Estimates for ideal, clean interfaces

1. Na(100)/SrTiO3(110): ML-r²SCAN+rVV10 (remark: this method failed a lab check: work of separation) work of separation 0.77 J/m^2
2. CoSn2(100)/1T'-MoTe2(001): ML-r²SCAN+rVV10 work of separation 0.57 J/m^2
3. TiSb2(110)/AuBr(001): ML-r²SCAN+rVV10 (remark: this method failed a lab check: work of separation) work of separation 0.96 J/m^2
4. LaPd3(111)/NiSi2(111): ML-r²SCAN+rVV10 work of separation 2.52 J/m^2
5. Ti3O(10-10)/fcc Co(110): ML-r²SCAN+rVV10 work of separation 4.94 J/m^2
6. interface between Ni(111) and orthorhombic perovskite-structured YAlO3(100): ML-r²SCAN+rVV10 (remark: this method failed a lab check: a work of adhesion's change between two substrates) work of separation 1.51 J/m^2
7. Ni(001) on MoB2(01−12) (rhombohedral MoB2 structure): ML-r²SCAN+rVV10 (remark: this method has passed no lab check, and failed one on pairs that react) work of separation 4.28 J/m^2
8. ScSe(100)/TiIr3(111): ML-r²SCAN+rVV10 work of separation 2.56 J/m^2
9. Mo3Ge(110)/Ag2O(110): ML-r²SCAN+rVV10 (remark: this method failed a lab check: work of separation) work of separation 4.7 J/m^2
10. BeAl2O4(101)/Ta3N5(110): ML-r²SCAN+rVV10 work of separation 2.04 J/m^2
11. AcH2(111)/Fe3Al(111): ML-r²SCAN+rVV10 work of separation 2.53 J/m^2
12. Zr2Se(100)/NaAlF4(010): ML-r²SCAN+rVV10 (remark: this method failed a lab check: work of separation) work of separation 0.31 J/m^2
13. Rh(001) on Zr-ended ZrB2(0001) (aluminium diboride structure): ML-r²SCAN+rVV10 (remark: this method has passed no lab check, and failed one on pairs that react) work of separation 6.3 J/m^2
14. cubic ZnS(110)/Ba2TiO4(10-1): ML-r²SCAN+rVV10 work of separation 0.95 J/m^2
15. IrO2(110)/Pt(100): ML-r²SCAN+rVV10 work of separation 2.43 J/m^2
16. V(100)/Ti(0001): ML-r²SCAN+rVV10 work of separation 4.27 J/m^2
17. Ru(10-10)/CaMoO4(101): ML-r²SCAN+rVV10 (remark: this method failed a lab check: work of separation) work of separation 1.2 J/m^2
18. Pnma MoGe2(101) on P6/mmm ZrB2(11-20): ML-r²SCAN+rVV10 work of separation 3.84 J/m^2
19. Fm-3m Al(100) on P43212 Cu2S(101): ML-r²SCAN+rVV10 (remark: this method failed a lab check: work of separation) work of separation 1.66 J/m^2
20. interface between AgMg(110) and Sn-terminated 211 MAX-structured Zr2SnC(0001): ML-r²SCAN+rVV10 (remark: this method has passed no lab check, and failed one on pairs that react) work of separation 1.96 J/m^2
21. Mo5Ge3(100)/Li(100): ML-r²SCAN+rVV10 work of separation 2.08 J/m^2
22. SrHBr(001)/MgGeP2(001): ML-r²SCAN+rVV10 work of separation 0.36 J/m^2
23. Ru4Si3(001)/TiGa3(001): ML-r²SCAN+rVV10 work of separation 3.77 J/m^2
24. CoB(001)/PrB6(111): ML-r²SCAN+rVV10 work of separation 3.27 J/m^2